Crystal, Space group, Theory, Interband ε2 (1.5 eV)
orthorhombic Mg4CaSr, Immm, ML-r2SCAN meta-GGA, 14.0
orthorhombic Rh7Pd2Mo2Cu2Fe2, Pmn2_1, ML-r2SCAN meta-GGA, 53.3
monoclinic GaMn3Nb2, C2, ML-r2SCAN meta-GGA, 35.0
tetragonal CaAlVTi2, P4/mmm, ML-r2SCAN meta-GGA, 22.9